Estimates, from a fitted model

Columns: ML-estimated band gap [electronvolts]; ML-estimated thermal conductivity κ [W m⁻¹ K⁻¹]; ML-estimated shear modulus [GPa]; ML-estimated formation enthalpy [eV per atom]; ML-estimated bulk modulus [gigapascals]
SnAlAgS$_4$ | 2.32, 0.8, 19.0, -0.75, 37.2
Ag$_2$TaY$_3$O$_8$ | 3.35, 1.4, 54, -2.93, 130
Eu$_3$Bi$_{2.4}$Sb$_{1.6}$S$_9$ | 1.11, 0.74, 22.7, -1.16, 44.2
CoHgCsO$_3$ | 1.75, 1.5, 15.5, -1.14, 40.3
GaGe | 0.72, 16, 34.6, -0.01, 59
Sm$_2$O$_{2.4}$S$_{0.6}$ (C2/m) | 4.17, 4.6, 61, -3.72, 131
VKSe$_2$O$_7$ | 2.73, 1.4, 18.8, -1.58, 28.7
Bi$_2$CrCl$_2$O$_{11}$ | 2.95, 1.1, 16.0, -0.67, 36.5